# Estimates from a network trained on simulations

When a neutral yttrium vacancy in Y2SiTe [R3m] (Y-rich growth conditions) is calculated with ML-r2SCAN+rVV10, the energy of formation is 4.59 eV. When La2NiTiSn4 [P3m1] is calculated with ML-r2SCAN, the intraband plasma frequency is 1.77 eV.